Estimates from a network trained on simulations for known or invented materials.

fcc Pt(111)/chalcopyrite ZnSnSb₂(101) contact by ML-r2SCAN+rVV10 with HSE06 band edges (remark: this method failed a lab check) -> electron barrier 0.4 eV